Machine-learning estimates for materials that may not exist (not calculations).

With ML-r2SCAN and r2SCAN+rVV10, we obtain for trigonal AgInAs₂Se₆ (P3̄1c) a high-frequency dielectric constant ε_∞ of 9.0.
With ML-HSE06 hybrid DFT, we obtain for tetragonal BaLaNbO₅ (P4/nmm) a high-frequency dielectric constant ε_∞ of 3.77.
Calculations on LuMoO4 (I41/amd) with ML-HSE06 hybrid DFT yield a high-frequency dielectric constant ε_∞ of 4.18.
Calculations on monoclinic K₂Ba₅F₁₂ (P2₁/c) with ML-r2SCAN meta-GGA yield a high-frequency dielectric constant ε_∞ of 2.18.
With ML-HSE06 hybrid DFT, we obtain for rhombohedral In₃GaO₆ (R3̄) a high-frequency dielectric constant ε_∞ of 4.00.
With ML-r2SCAN meta-GGA, we obtain for trigonal GaAl₅Sb₆ (P31m) a r2SCAN-calculated ε_inf of 10.9.
Calculations on orthorhombic Ho₈ScIn₇O₂₄ (Cmcm) with ML-r2SCAN meta-GGA yield a high-frequency dielectric constant ε_∞ of 4.17.
Calculations on cubic Na₃Bi (Fm3̄m) with ML-HSE06 hybrid DFT yield a high-frequency dielectric constant ε_∞ of 10.5.
With ML-HSE06, on the structure from r2SCAN+rVV10, we obtain for orthorhombic Na₂PtSe₂ (Cmc2₁) an ion-clamped dielectric constant from the HSE06 hybrid functional of 6.31.
With ML-HSE06 hybrid DFT, we obtain for trigonal Sr₂(O₂)F₂ (P3̄) a high-frequency dielectric constant ε_∞ of 2.41.
With ML-r2SCANh, we obtain for MgSe (Fm-3m) a high-frequency dielectric constant ε_∞ of 5.65.
Calculations on orthorhombic MgZnS₂ (Pna2₁) with ML-HSE06 hybrid DFT yield a high-frequency dielectric constant ε_∞ of 4.37.
With ML-r2SCAN meta-GGA, we obtain for monoclinic PrYAlGaSi₂O₁₀ (Pc) a high-frequency dielectric constant ε_∞ of 3.37.
Calculations on rhombohedral H₂₅C₁₇N₃O₉ (R3̄) with ML-PBE0 yield a high-frequency dielectric constant ε_∞ of 2.44.
Calculations on monoclinic CsAu(SeO₄)₂ (C2/c) with ML-HSE06 hybrid DFT yield a high-frequency dielectric constant ε_∞ of 3.02.
Calculations on tetragonal BaThP₂ (I4₁/amd) with ML-r2SCAN meta-GGA yield a r2SCAN-calculated ε_inf of 11.9.